Values estimated by a neural network for materials that may not exist (not simulated directly)

ML-r2SCAN+rVV10 run on amorphous Si42La28Zr18Sc12 oxide (remark: a learned potential made the glass) finished: ΔEf = -3.45 eV/atom
an ML model of a learned potential run on a-Si0.67Mg0.33O1.215N0.304 finished: mass density (ρ) = 2.63 g/cc